Surrogate-model predictions

Compound	Functional	Remark	Work of separation [J/m²]
hexagonal VB₂ (101̄2) deposited on tetragonal FeGa₃ (001)	ML-estimated r2SCAN+rVV10	this method failed a lab check: work of separation	3.51
CsCl-type NdZn (100) deposited on monoclinic GdNbO₄ (110)	ML-estimated r2SCAN+rVV10	this method failed a lab check: work of separation	1.69